Machine-learning estimates, not calculations

Task: estimate the ML-estimated r2SCAN+rVV10 result for the interface between W(110) and LaScO3(010) (orthorhombic perovskite structure) (remark: this method failed a lab check: a work of adhesion's change between two substrates).
Answer: ideal work of separation (W_sep) 1.67 J/m²

Q: What does ML-estimated r2SCAN+rVV10 give for cubic ScB12(110) covered by tetragonal Nb3Si(110)?
A: The separation work is 5.57 J/m².

Q: What does ML-estimated r2SCAN+rVV10 give for NaCl-type ErAs(100) covered by D8m V5Si3(100)?
A: The separation work is 2.42 J/m².

Task: estimate the ML-estimated r2SCAN+rVV10 result for cubic ScSb(100) covered by orthorhombic IrSi(011).
Answer: separation work 1.61 J/m²

Task: estimate the ML-estimated r2SCAN+rVV10 result for orthorhombic Ni3B(010) covered by cubic YPd3(111).
Answer: separation work 3.76 J/m²

Task: estimate the ML-estimated r2SCAN+rVV10 result for TaN(10-10) [P-62m] covered by cubic YB6(111).
Answer: separation work 3.62 J/m²

Q: What does ML-estimated r2SCAN+rVV10 give for Pm-3m LaSn3(111) on Fm-3m LiH(100) (remark: this method failed a lab check: work of separation)?
A: The separation work is 0.4 J/m².

Task: estimate the ML-estimated r2SCAN+rVV10 result for cubic K2PdCl6(110) covered by orthorhombic NbB(010) (remark: this method failed a lab check: work of separation).
Answer: separation work 2.47 J/m²

Task: estimate the ML-estimated r2SCAN+rVV10 result for cubic Cs2TeCl6(100) covered by cubic FeS2(100).
Answer: separation work 0.24 J/m²

Task: estimate the ML-estimated r2SCAN+rVV10 result for orthorhombic Ca2SnO4(010) covered by hexagonal Pt2B(0001) (remark: this method failed a lab check: work of separation).
Answer: separation work 1.47 J/m²

Q: What does ML-estimated r2SCAN+rVV10 give for Im-3m W(111) on Im-3m V(100)?
A: The separation work is 5.38 J/m².

Q: What does ML-estimated r2SCAN+rVV10 give for I4/mmm In(110) on Cmcm Hf3AlN(001)?
A: The separation work is 2.19 J/m².